Neural-network predictions for real and hypothetical materials (not simulated directly)

ML-r²SCAN+rVV10 with HSE06 band edges gives Ge3N4 (10-10) with a MoP (0001) overlayer (remark: this method failed a lab check) an electron barrier of 1.52 eV. ML-r²SCAN+rVV10 with HSE06 band edges gives CsAuCl3 (112) with a PtSe2 (0001) overlayer (remark: this method failed a lab check) an electron barrier of 0.03 eV. ML-r²SCAN+rVV10 with HSE06 band edges gives ScN (100) with a MnAl (201) overlayer (remark: this method failed a lab check) an electron barrier of -0.05 eV. ML-r²SCAN+rVV10 with HSE06 band edges predicts that cubic BN (110) with a WN (10-10) overlayer (remark: this method failed a lab check) has an electron barrier of 3.26 eV.